compound & method & remark & formation energy [eV per atom] \\
\hline
40.8In2O3-45.1SiO2-14.1WO3 glass (mol%) & ML-r²SCAN+rVV10 & a learned potential made the glass & -2.24 \\
Sb37Ge15Te48 glass & ML-r²SCAN+rVV10 & a learned potential made the glass & 0.06 \\